Estimates for ideal, clean interfaces

CrB-type NiB(110) grown on cubic CuI(100) by ML-r2SCAN+rVV10 (remark: this method failed a lab check: work of separation) → work of separation W_sep 1.08 J/m²
cubic Nb₃Pt(100) grown on cubic ScAl₃(100) by ML-r2SCAN+rVV10 → work of separation W_sep 3.79 J/m²
rock salt-structured CaO(110) covered by Ce(111) by ML-r2SCAN+rVV10 (remark: this method failed a lab check: a work of adhesion's change between two substrates) → work of separation W_sep 1.8 J/m²
P63/mmc Ru2B3(10-12) on Fm-3m Co2FeGa(100) by ML-r2SCAN+rVV10 → work of separation W_sep 4.69 J/m²
cubic Tl₂PtCl₆(111) grown on orthorhombic Ca₃GeO(110) by ML-r2SCAN+rVV10 → work of separation W_sep 2.18 J/m²
rhombohedral BaSnF₆(101̄0) grown on rhombohedral Ga₂O₃(011̄2) by ML-r2SCAN+rVV10 → work of separation W_sep 0.72 J/m²
fluorite-type PrH₂(111) grown on hexagonal PdTe(101̄0) by ML-r2SCAN+rVV10 → work of separation W_sep 1.37 J/m²
orthorhombic AuSn₄(010) grown on pyrite-type PdSb₂(100) by ML-r2SCAN+rVV10 → work of separation W_sep 0.92 J/m²
Im-3m W(111) on Fm-3m Ca(110) by ML-r2SCAN+rVV10 → work of separation W_sep 2.41 J/m²
perovskite Ti₃AlN(100) grown on cubic ScSb(100) by ML-r2SCAN+rVV10 → work of separation W_sep 3.05 J/m²
P-3m1 PtSe2(0001) on P6/mmm YCu5(0001) by ML-r2SCAN+rVV10 → work of separation W_sep 1.63 J/m²
orthorhombic YGe(010) grown on trigonal BaMg₂Sb₂(0001) by ML-r2SCAN+rVV10 (remark: this method failed a lab check: work of separation) → work of separation W_sep 1.31 J/m²
hexagonal Nb₄AlC₃(0001) grown on β-W(100) by ML-r2SCAN+rVV10 → work of separation W_sep 5.28 J/m²
monoclinic Cu₂GeS₃(010) grown on rhombohedral Ba₃W₂O₉(011̄2) by ML-r2SCAN+rVV10 → work of separation W_sep 0.7 J/m²
trigonal Pr₂O₂S(0001) grown on orthorhombic BaSi₂O₅(100) by ML-r2SCAN+rVV10 → work of separation W_sep 0.39 J/m²
L12 CuAu₃(111) grown on orthorhombic SrZnO₂(100) by ML-r2SCAN+rVV10 (remark: this method failed a lab check: work of separation) → work of separation W_sep 0.84 J/m²